(Ta₂O₅)₀.₂₇₄(SiO₂)₀.₄₈₄(TiO₂)₀.₂₄₂ glass / ML-r²SCAN+rVV10 (remark: a learned potential made the glass) / ΔE_form: -3.0 eV atom⁻¹
(Ta₂O₅)₀.₂₂(HfO₂)₀.₃₅₄(ZrO₂)₀.₂₃₂(GeO₂)₀.₁₉₅ glass / ML-r²SCAN+rVV10 (remark: a learned potential made the glass) / ΔE_form: -3.1 eV atom⁻¹
(CaO)₀.₉₀₇(Al₂O₃)₀.₀₉₃ glass / ML-r²SCAN+rVV10 (remark: a learned potential made the glass) / ΔE_form: -3.1 eV atom⁻¹
(HfO₂)₀.₆₈(ZrO₂)₀.₁₇(SiO₂)₀.₁₅ glass / ML-r²SCAN+rVV10 (remark: a learned potential made the glass) / ΔE_form: -3.6 eV atom⁻¹